Calculated results with some random noise added

compound & space group & system & method & remark & result \\
\hline
ZnS & - & Si(Zn) diffusing via V(Zn) in the 0 charge state, zinc-blende & approximate HSE06 & - & diffusion barrier (in all three dimensions) 2.03 eV \\
monoclinic HfO2 & - & F_i with charge +1 & approximate r2SCAN & The r2SCAN search in 96 sites also met a path whose top is at only about 1.8 eV; At the highest saddle the closed shell isn't the lowest electronic state; If the spin changes on the way, to 2 unpaired electrons, the barrier in r2SCAN could be as low as 1.86 eV; If the spin changes on the way, to 2 unpaired electrons, the barrier in HSE06 could be as low as 2.31 eV & migration barrier (within the (1 0 0) plane) 2.3 eV \\
TiO2 & - & Mo on interstitial sites carrying total charge +6, anatase & approximate HSE06 & - & energy barrier for diffusion (excluding formation) (in all three dimensions) 2.03 eV \\
Ga2O3 & C2/m & interstitial C diffusion, β-phase, charge +4 & approximate r2SCAN & - & diffusion barrier (along [0 1 0]) 1.33 eV \\
θ-Al2O3 & - & Mg_i, q = +2 & approximate HSE06 & - & migration barrier (along [0 1 0]) 0.43 eV \\
Si3N4 & - & Zn(i) in the +2 charge state, β-phase & approximate r2SCAN & The lowest form's or the saddle's largest moves, in the smaller cell and then in HSE06, add up to over 0.8 Å, so HSE06's value is less sure & long-range migration barrier (along [0 0 1]) 0.06 eV \\
YOF & R-3m & B(Y) diffusing via V(Y) with charge -3, rhombohedral & approximate r2SCAN & The lowest form's or the saddle's largest moves, in the smaller cell and then in HSE06, add up to over 0.8 Å, so HSE06's value is less sure & migration barrier (within the (0 0 1) plane) 3.07 eV \\
GaAs & F-43m & mobile interstitial Si in the +2 charge state, zinc-blende & approximate r2SCAN & - & migration energy (in all three dimensions) 1.15 eV \\
InGaZnO4 & P2/m & Ti migration by the interstitial mechanism, ordered crystalline, charge +4 & approximate HSE06 & In r2SCAN a form with the displaced host atom further from the guest, or the host further rearranged, lies up to 0.9 eV below the lowest compact form & energy barrier for diffusion (excluding formation) (along [0 1 0]) 1.75 eV \\
AlAs & F-43m & -2 state of substitutional Si on the Al sublattice diffusing with a Al vacancy, zinc-blende & approximate r2SCAN & - & migration barrier (in all three dimensions) 2.75 eV \\
BN & P63/mmc & Cl interstitial in the -1 charge state, hexagonal & approximate HSE06 & - & migration barrier (within the (0 0 1) plane) 0.43 eV \\
NiSi2 & Fm-3m & Cu_Ni + V_Ni complex, fluorite-type & approximate r2SCAN & In r2SCAN the search met a form with two or more host atoms on other elements' sites, 2.9 eV under the path's top & migration energy (in all three dimensions) 3.22 eV \\
HfSiO4 & I41/amd & P in interstitial configuration with charge -1, zircon-type & approximate HSE06 & - & migration energy (along [0 0 1]) 1.02 eV \\
GaN & - & mobile interstitial Mo with charge +2, wurtzite, unpaired electrons: 2 & approximate r2SCAN & - & long-range migration barrier (within the (0 0 1) plane) 1.73 eV \\
C & - & S_int carrying total charge 0, diamond-cubic & approximate r2SCAN & - & hopping barrier for long-range diffusion (in all three dimensions) 4.55 eV \\
tetragonal SrTiO3 & - & diffusing Ru interstitials, q = +4, unpaired electrons: 2 & approximate HSE06 & The search reached its limit of time before it had tried every likely hop, so a lower path is likelier than usual; The test that the top is a first-order saddle didn't settle & rate-limiting migration barrier (in all three dimensions) 0.33 eV \\
MoS2 & - & N(i) with charge 0, bulk 2H, unpaired electrons: 1 & approximate r2SCAN & - & migration barrier (within the (0 0 1) plane) 2.07 eV \\
GaP & - & interstitial Mn atoms in charge state 0, zinc-blende, unpaired electrons: 3 & approximate r2SCAN & - & migration energy (in all three dimensions) 0.8 eV \\
BAs & F-43m & Al atom at an interstitial site in the +1 charge state, zinc-blende & approximate HSE06 & In r2SCAN a form with the displaced host atom further from the guest, or the host further rearranged, lies up to 0.7 eV below the lowest compact form & activation energy for migration (in all three dimensions) 0.79 eV \\
WC-type TaN & - & Ge_Ta–V_Ta complex & approximate r2SCAN & - & hopping barrier for long-range diffusion (within the (0 0 1) plane) 2.76 eV \\
Si2N2O & - & Cr interstitial [+2], orthorhombic, unpaired electrons: 4 & approximate r2SCAN & - & hopping barrier for long-range diffusion (along [0 0 1]) 0.6 eV \\
zircon, ZrSiO4 & - & Sb interstitial in the +3 charge state & approximate r2SCAN & - & migration barrier (along [0 0 1]) 1.33 eV \\
SiC & P63mc & migration of interstitial hydrogen, 4H, charge -1 & approximate HSE06 & - & diffusion barrier (within the (0 0 1) plane) 2.91 eV \\
YF3 & - & Br interstitial in charge state -1, orthorhombic & approximate r2SCAN & - & migration barrier (within the (1 0 0) plane) 1.37 eV \\
ZnO & P63mc & +3 state of Cr_i, wurtzite, unpaired electrons: 3 & approximate HSE06 & - & energy barrier for diffusion (excluding formation) (within the (0 0 1) plane) 1.07 eV \\
ZrO2 & P21/c & interstitial tantalum diffusion, monoclinic, charge +5 & approximate r2SCAN & The lowest form's or the saddle's largest moves, in the smaller cell and then in HSE06, add up to over 0.8 Å, so HSE06's value is less sure & migration energy (along [1 0 1]) 1.49 eV \\
CaF2 & Fm-3m & migration of interstitial Cr, fluorite-type, charge +3, unpaired electrons: 3 & approximate r2SCAN & - & kinetic barrier to long-range diffusion (in all three dimensions) 2.11 eV \\
zinc-blende ZnSe & - & Pt(i) in the 0 charge state & approximate HSE06 & - & migration energy (in all three dimensions) 0.43 eV \\
In0.5Ga0.5As, with In and Ga in alternate (001) planes (the real alloy is mostly random) & - & +2 state of Ta on interstitial sites, unpaired electrons: 1 & approximate r2SCAN & The search reached its limit of time before it had tried every likely hop, so a lower path is likelier than usual & migration barrier (within the (0 0 1) plane) 0.99 eV \\
CdTe & F-43m & mobile interstitial In, q = +3, zinc-blende & approximate r2SCAN & In r2SCAN a form with the displaced host atom further from the guest, or the host further rearranged, lies up to 0.6 eV below the lowest compact form & hopping barrier for long-range diffusion (in all three dimensions) 1.04 eV \\
GeO2 & P42/mnm & interstitial Ta atom in charge state +5, rutile & approximate HSE06 & r2SCAN's barrier changed by -0.85 eV from the smaller supercell to the larger, so it may not be converged in the cell's size; In r2SCAN a form with the displaced host atom further from the guest, or the host further rearranged, lies up to 0.8 eV below the lowest compact form & rate-limiting migration barrier (in all three dimensions) 2.63 eV \\
LaAlO3 & - & interstitial Si with charge 0, rhombohedral & approximate r2SCAN & r2SCAN's barrier changed by -0.34 eV from the smaller supercell to the larger, so it may not be converged in the cell's size & diffusion barrier (in all three dimensions) 0.9 eV \\